1. V₂Ti (space group P6/mmm): ML-DFT-r2SCAN transverse sound velocity 2.8 km/s
2. W₂MoAg₂Tl₄O₁₁ (space group P4̄): ML-DFT-r2SCAN transverse sound velocity 1.3 km/s